| crystal | method | remark | unrelaxed work of separation [J/m²] |
|---|---|---|---|
| amorphous ZrO2/PdIr interface | ML-r²SCAN | a learned potential made the glass | 1.34 |
| amorphous ZrO2/Nb3Tl interface | ML-r²SCAN | a learned potential made the glass | 1.48 |
| amorphous HfO2/crystalline FeN interface, interfacial oxygen 2 nm⁻² | ML-r²SCAN | a learned potential made the glass | 2.71 |
| amorphous HfO2/crystalline W3Sc interface | ML-r²SCAN | a learned potential made the glass | 3.78 |